# A fitted model's guesses for materials that may not exist

ML-r2SCAN with hybrid band edges run on Ga2AsSb/Si0.6Hf0.4O1.45N0.36 interface (remark: a learned potential made the glass; this method failed a lab check) finished: ΔE_c (Si0.6Hf0.4O1.45N0.36 relative to Ga2AsSb) = 3.02 eV
ML-r2SCAN with hybrid band edges run on amorphous Y2Hf2O7 on 4H-SiC (remark: a learned potential made the glass; this method failed a lab check) finished: ΔE_c (Y2Hf2O7 relative to 4H-SiC) = 0.47 eV
ML-r2SCAN with hybrid band edges run on GaP/Ti0.9Ta0.1O1.76N0.2 interface (remark: a learned potential made the glass; this method failed a lab check) finished: ΔE_c (Ti0.9Ta0.1O1.76N0.2 relative to GaP) = -0.02 eV
ML-r2SCAN with hybrid band edges run on Si/B0.6Al0.4O1.5 interface (remark: a learned potential made the glass; this method failed a lab check) finished: ΔE_c (B0.6Al0.4O1.5 relative to Si) = 2.64 eV
ML-r2SCAN with hybrid band edges run on amorphous Y0.6Ga0.4O1.5 on In2AsP (remark: a learned potential made the glass; this method failed a lab check) finished: ΔE_c (Y0.6Ga0.4O1.5 relative to In2AsP) = 2.22 eV
ML-r2SCAN with hybrid band edges run on amorphous Zr0.9In0.1O1.95 on 4H-SiC (remark: a learned potential made the glass; this method failed a lab check) finished: ΔE_c (Zr0.9In0.1O1.95 relative to 4H-SiC) = 0.10 eV
ML-r2SCAN with hybrid band edges run on GaN/BeO0.61As0.26 interface (remark: a learned potential made the glass; this method failed a lab check) finished: ΔE_c (Be1O0.61As0.26 relative to GaN) = 1.99 eV
ML-r2SCAN with hybrid band edges run on single-layer MoS2/ScO1.09N0.27 interface (remark: a learned potential made the glass; this method failed a lab check) finished: ΔE_c (Sc1O1.09N0.27 relative to MoS2) = 2.48 eV
ML-r2SCAN with hybrid band edges run on amorphous Ge0.8Sr0.2O1.8 on GaN (remark: a learned potential made the glass; this method failed a lab check) finished: ΔE_c (Ge0.8Sr0.2O1.8 relative to GaN) = 1.13 eV
ML-r2SCAN with hybrid band edges run on InGaP2/Hf0.9Al0.1O1.95 interface (remark: a learned potential made the glass; this method failed a lab check) finished: ΔE_c (Hf0.9Al0.1O1.95 relative to InGaP2) = 2.08 eV
ML-r2SCAN with hybrid band edges run on amorphous In0.7Si0.3O1N0.43 on GaN (remark: a learned potential made the glass; this method failed a lab check) finished: ΔE_c (In0.7Si0.3O1N0.43 relative to GaN) = -0.74 eV
ML-r2SCAN with hybrid band edges run on SiGe/Dy0.8Si0.2O1.6 interface (remark: a learned potential made the glass; this method failed a lab check; 4f levels left out) finished: ΔE_c (Dy0.8Si0.2O1.6 relative to SiGe) = 2.32 eV
ML-r2SCAN with hybrid band edges run on amorphous Be0.5Lu0.5O0.76N0.33 on 4H-SiC (remark: a learned potential made the glass; this method failed a lab check) finished: ΔE_c (Be0.5Lu0.5O0.76N0.33 relative to 4H-SiC) = 0.37 eV
ML-r2SCAN with hybrid band edges run on single-layer WSe2/ScErO3 interface (remark: a learned potential made the glass; this method failed a lab check; 4f levels left out) finished: ΔE_c (ScErO3 relative to WSe2) = 2.49 eV
ML-r2SCAN with hybrid band edges run on single-layer MoS2/Ti0.8B0.2O1.63N0.18 interface (remark: a learned potential made the glass; this method failed a lab check) finished: ΔE_c (Ti0.8B0.2O1.63N0.18 relative to MoS2) = 0.52 eV
ML-r2SCAN with hybrid band edges run on GaN/Y0.9Ta0.1O1.6 interface (remark: a learned potential made the glass; this method failed a lab check) finished: ΔE_c (Y0.9Ta0.1O1.6 relative to GaN) = 1.49 eV